Compound; Space group; Theory; Remark; Maximum zone-center phonon frequency (no LO-TO splitting) [cm⁻¹]
Sr2MgZrSe5; Cmc21; ML-r2SCAN+rVV10; without LO-TO splitting; 346
Rb2WO2F4; P-43m; ML-r²SCAN; without LO-TO splitting; 964
CaCuPt₂O₆; Immm, no. 71; ML-r2SCANh; without LO-TO splitting; 692
LuCu₃O₃; Im3̄, no. 204; ML-HSE; without LO-TO splitting; 668
K2Tm2B2TeO10; P21/c; ML-r²SCAN; without LO-TO splitting; 1408
Pt₃Cu₂Se; P4₁32, no. 213; ML-r²SCAN; without LO-TO splitting; 266
Ba₄Hf₃TiO₁₂; I4mm, no. 107; ML-HSE; without LO-TO splitting; 797
Pd₆AlSn₂; C222₁, no. 20; ML-r²SCAN; without LO-TO splitting; 271
MgAuSb₂; P4/nmm, no. 129; ML-r²SCAN; without LO-TO splitting; 203
TlGa₃O₆; Pna2₁, no. 33; ML-r²SCAN; without LO-TO splitting; 752
Ca₆ScS₈; Fm3̄m, no. 225; ML-r²SCAN; without LO-TO splitting; 313
CdZn3Ge4As8; P-4; ML-r2SCANh; without LO-TO splitting; 278
Co₃Ga₄(AsO₄)₆; P1̄, no. 2; ML-r2SCAN+U; without LO-TO splitting; 944
HfTi₄VO₁₁; Fmm2, no. 42; ML-r2SCAN+U; without LO-TO splitting; 780
ZnIn₂SiAs₄; I4̄2m, no. 121; ML-r2SCAN+rVV10; without LO-TO splitting; 385
RaCd₂Cl₄F₂; C2/m, no. 12; ML-r2SCAN+rVV10; without LO-TO splitting; 400